Properties predicted by machine learning for materials that may not exist (not simulated directly):

With ML-r²SCAN+rVV10, we obtain for non-crystalline InGeSe (atomic ratio In:Ge:Se = 5:8:87) (remark: a learned potential made the glass) a density of 4.37 g/cm³.